Approximate values from a learned model for materials that may not exist (not first-principles results):

Task: estimate the ML-r2SCAN+rVV10 result for Fr6OH4 (R-3c, no. 167).
Answer: bulk elastic modulus 11 GPa